# A fitted model's guesses for real and hypothetical materials

* non-crystalline Zn73Ca19Ti8: ML-r2SCAN (remark: a learned potential made the glass) energy of formation from the elements -0.05 eV per atom
* amorphous Ti58Te42 oxide: ML-r²SCAN+rVV10 (remark: a learned potential made the glass) energy of formation from the elements -2.35 eV per atom